Learned estimates of DFT results (not calculations)

Pr2Ti2O5Se2 (space group C2/m)
functional: ML-r2SCAN
bulk modulus: 92 GPa

BaMoPdAl$_{5}$ (space group Cmcm, orthorhombic)
functional: ML-r2SCAN
bulk modulus: 72 GPa

Hf4SnCBi (space group Cmcm)
functional: ML-r2SCAN
bulk modulus: 119 GPa

BaAgScSe$_{3}$ (space group P2$_{1}$/m, monoclinic)
functional: ML-r2SCAN
bulk modulus: 48 GPa

Ti4Ni2PtZn (space group C2221)
functional: ML-r2SCAN
bulk modulus: 162 GPa

Ca$_{2}$Mn$_{2}$Sb$_{2}$N (space group C2/m, monoclinic)
functional: ML-r2SCAN
bulk modulus: 54 GPa

MgTi$_{3}$N$_{4}$ (space group Pm$\bar{3}$m, cubic)
functional: ML-r2SCAN
bulk modulus: 267 GPa

Ce$_{2}$O (space group P$\bar{3}$m1, trigonal)
functional: ML-r²SCAN+rVV10
bulk modulus: 63 GPa

Ag$_{11}$Sb$_{3}$Ru$_{2}$S$_{18}$ (space group P4mm, tetragonal)
functional: ML-r²SCAN+rVV10
bulk modulus: 41 GPa

CaZn$_{2}$ (space group Fd$\bar{3}$m, cubic)
functional: ML-r2SCAN
bulk modulus: 52 GPa

Rh$_{5}$PdAl$_{4}$ (space group P4/mmm, tetragonal)
functional: ML-r2SCAN
bulk modulus: 212 GPa

Cu$_{4}$MnTe$_{4}$ (space group I$\bar{4}$2m, tetragonal)
functional: ML-r2SCAN
bulk modulus: 57 GPa

SmMgNiIr$_{3}$Ru (space group P$\bar{6}$2m, hexagonal)
functional: ML-r2SCAN
bulk modulus: 197 GPa

La2Mg3InPt4 (space group P-4m2)
functional: ML-r2SCAN
bulk modulus: 92 GPa

Pd$_{9}$PtSb$_{2}$ (space group P4/mmm, tetragonal)
functional: ML-r2SCAN
bulk modulus: 173 GPa

RbNbO$_{3}$ (space group P2$_{1}$/m, monoclinic)
functional: ML-r²SCAN+U
bulk modulus: 40 GPa